Machine-learning estimates, not calculations

{"compound": "4H-silicon carbide", "system": "K substituting for C complexed with Be substituting for Si", "method": "estimated DFT-HSE06", "remark": "shallow levels aren't counted", "transition level above valence band (-2/-3) [eV]": 2.71}